# Surrogate-model predictions

Calculations on Al2Ir3Ge (R-3m) with ML-r²SCAN yield a CIELAB lightness L* of 78.0.

Calculations on Sc4IrAg3 (P4/mmm) with ML-r²SCAN yield a CIELAB lightness L* of 67.6.

Calculations on Rh2SnP (P21/c) with ML-r²SCAN yield a CIELAB lightness L* of 77.3.

With ML-r²SCAN, we obtain for BaLaMn10 (P-4) a CIELAB lightness L* of 74.9.

With ML-r²SCAN, we obtain for Li2BeSi (P-421m) a CIELAB lightness L* of 74.4.

With ML-r²SCAN, we obtain for Er6BBi2 (Fm-3m) a CIELAB lightness L* of 70.3.

With ML-r2SCAN+rVV10, we obtain for Mn2Cr2Au5S8 (R-3m) a CIELAB lightness L* of 64.8.

Calculations on YScPd2 (P4/mmm) with ML-r²SCAN yield a CIELAB lightness L* of 75.2.

Calculations on Y3Ir4Ga4 (P63/mmc) with ML-r²SCAN yield a CIELAB lightness L* of 77.1.

Calculations on Y2ZnNi3 (Pmm2) with ML-r²SCAN yield a CIELAB lightness L* of 82.1.

With ML-r2SCAN+rVV10, we obtain for La12Sb2P6SeS3 (I-4m2) a CIELAB lightness L* of 59.5.

Calculations on Ca2ZnTi3 (Fmmm) with ML-r²SCAN yield a CIELAB lightness L* of 79.4.

Calculations on CaAl2Re2Ge2W6 (C2) with ML-r²SCAN yield a CIELAB lightness L* of 76.9.

Calculations on Y4MgZn2Pd2 (P2/m) with ML-r²SCAN yield a CIELAB lightness L* of 77.5.

Calculations on YRh3C (Pm-3m) with ML-r²SCAN yield a CIELAB lightness L* of 78.2.

With ML-r²SCAN, we obtain for YPt4In4 (P63/mmc) a CIELAB lightness L* of 77.0.

Calculations on Ba2AgGa4Si3 (P-4m2) with ML-r²SCAN yield a CIELAB lightness L* of 79.5.

With ML-r²SCAN, we obtain for LaTiB2Cu (I-4m2) a CIELAB lightness L* of 75.7.

Calculations on Ni4CuN (C2/c) with ML-r²SCAN yield a CIELAB lightness L* of 79.0.

Calculations on Be2Zn3 (P4/m) with ML-r²SCAN yield a CIELAB lightness L* of 86.1.

Calculations on Si2InRu (R-3m) with ML-r²SCAN yield a CIELAB lightness L* of 75.1.

With ML-r²SCAN, we obtain for LuIn6Se8 (R-3) a CIELAB lightness L* of 60.8.

Calculations on zirconium diphosphide (Pnma) with ML-r²SCAN yield a CIELAB lightness L* of 74.9.

With ML-r²SCAN, we obtain for In3Mn2 (P4/mbm) a CIELAB lightness L* of 85.7.

Calculations on Ni3P2 (P-4m2) with ML-r²SCAN yield a CIELAB lightness L* of 78.0.

With ML-r²SCAN, we obtain for La2B2Zn (C2/c) a CIELAB lightness L* of 79.6.

Calculations on ThBi4 (I4/mmm) with ML-r²SCAN yield a CIELAB lightness L* of 82.6.

Calculations on La3PdSn3Bi2 (P-62m) with ML-r2SCAN+rVV10 yield a CIELAB lightness L* of 76.5.

With ML-r²SCAN, we obtain for Ba3Al2Si3 (Cmcm) a CIELAB lightness L* of 72.7.

Calculations on SiMgZn2 (Fm-3m) with ML-r²SCAN yield a CIELAB lightness L* of 87.0.

With ML-r²SCAN, we obtain for Au3Ti (Pmmn) a CIELAB lightness L* of 76.2.

With ML-r²SCAN, we obtain for Sc8NSe4S3 (R-3m) a CIELAB lightness L* of 67.3.